Crystal	Space group	Theory	Result
Y2Np6Te9P12Se3	P1	ML-r²SCAN	r2SCAN-calculated ε$_{inf}$ 14.4
CdTe$_{4}$Y$_{2}$	Fd$\bar{3}$m	ML-r²SCAN	r2SCAN-calculated ε$_{inf}$ 8.1
Mg(VO)2(PO4)2	C2/m	ML-HSE06	high-frequency dielectric constant ε$_{∞}$ 3.27
BaN$_{3}$V	C2/m	ML-r²SCAN	r2SCAN-calculated ε$_{inf}$ 8.6
AgF$_{5}$Ti	C2/c	ML-HSE06	high-frequency dielectric constant ε$_{∞}$ 2.57
AlAsMnO$_{6}$	P4$_{2}$nm	ML-r²SCAN+U and HSE06	high-frequency dielectric constant ε$_{∞}$ 5.03
LaSbTe$_{3}$	P2$_{1}$/m	ML-r²SCANh	high-frequency dielectric constant ε$_{∞}$ 14.3
La$_{2}$O$_{12}$Se$_{4}$Sr	P$\bar{1}$	ML-r²SCANh	high-frequency dielectric constant ε$_{∞}$ 3.23
GeBrCl	Pna21	ML-r²SCAN	high-frequency dielectric constant ε$_{∞}$ 4.36
AsBaFSr	P4/nmm	ML-HSE06	high-frequency dielectric constant ε$_{∞}$ 5.64
AsGdO$_{3}$	Pnma	ML-r²SCAN	high-frequency dielectric constant ε$_{∞}$ 4.59
BrF$_{5}$Pt	C2/c	ML-HSE06	high-frequency dielectric constant ε$_{∞}$ 3.45
O$_{4}$PdSr$_{2}$	Imma	ML-r²SCAN	high-frequency dielectric constant ε$_{∞}$ 5.65
Ca$_{2}$Ta$_{2}$O$_{7}$ (calcium pyrotantalate)	C2/m	ML-r²SCAN	high-frequency dielectric constant ε$_{∞}$ 3.24
Br$_{6}$MgPb$_{2}$	C2/m	ML-r²SCAN	r2SCAN-calculated ε$_{inf}$ 4.23
Al$_{3}$DyO$_{6}$	R3	ML-r²SCAN	r2SCAN-calculated ε$_{inf}$ 3.50
Ca$_{2}$O$_{7}$Sn$_{2}$Sr	I4/mmm	ML-r²SCAN	high-frequency dielectric constant ε$_{∞}$ 3.73
ordered CoI$_{0.5}$Br$_{1.5}$	C2	ML-r²SCAN+U+rVV10 and HSE06	high-frequency dielectric constant ε$_{∞}$ 3.76
Ca$_{4}$Gd$_{5}$O$_{24}$Sc$_{2}$Te$_{2}$Y$_{3}$	P2$_{1}$/c	ML-HSE06	high-frequency dielectric constant ε$_{∞}$ 4.06
RbMgF3	R-3m	ML-r²SCAN+U and HSE06	high-frequency dielectric constant ε$_{∞}$ 2.01
KCa3AlSi3O10(OH)2	P1	ML-r²SCAN	high-frequency dielectric constant ε$_{∞}$ 2.64
AlBO$_{7}$SiSr$_{2}$	P2$_{1}$	ML-r²SCAN	r2SCAN-calculated ε$_{inf}$ 2.85
AlBeCaF$_{7}$	P2/c	ML-r²SCAN	high-frequency dielectric constant ε$_{∞}$ 1.98
KTlInAlTe4	P4/nbm	ML-r²SCAN	high-frequency dielectric constant ε$_{∞}$ 8.1